ML-HSE06 predicts that amorphous 86.4SiO2–13.6Al2O3 (mol%) (remark: a learned potential made the glass) has an estimated band gap including tail states of 6.04 eV.
ML-HSE06 gives a-As33Sb9Se51Te7 (remark: a learned potential made the glass) an estimated bandgap energy with band tails omitted of 1.95 eV.
ML-r2SCAN predicts that amorphous 53.7Al2O3–31.5Ta2O5–14.8SiO2 (mol%) (remark: a learned potential made the glass) has an estimated band gap including tail states of 3.85 eV.
ML-r2SCAN+D3 gives a-Si14Sb7Te56Se23 (remark: a learned potential made the glass) an estimated bandgap energy with band tails omitted of 1.18 eV.
ML-HSE06 gives a-Al0.56Si0.31La0.13O0.916N0.493 (remark: a learned potential made the glass) an estimated band gap including tail states of 4.16 eV.
ML-HSE06 gives amorphous Al83Se17 oxide (remark: a learned potential made the glass) an estimated band gap including tail states of 4.85 eV.
ML-r2SCAN+D3 predicts that amorphous Ge35Ga14Se31S20 (remark: a learned potential made the glass) has an estimated bandgap energy with band tails omitted of 1.64 eV.
ML-HSE06 predicts that amorphous As29Ge16Te20Se35 (remark: a learned potential made the glass) has an estimated bandgap energy with band tails omitted of 1.78 eV.
ML-r2SCAN gives amorphous Al47Sb43Y10 oxide (remark: a learned potential made the glass) an estimated band gap including tail states of 3.07 eV.
ML-HSE06 gives amorphous 93.6SiO2–6.4Y2O3 (mol%) (remark: a learned potential made the glass) an estimated band gap including tail states of 6.11 eV.
ML-r2SCAN gives amorphous Si73Al19Ag8 oxynitride with 36% N (remark: a learned potential made the glass) an estimated band gap including tail states of 3.21 eV.
ML-r2SCAN gives amorphous Al37La34Si18Ti11 oxide (remark: a learned potential made the glass) an estimated band gap including tail states of 3.65 eV.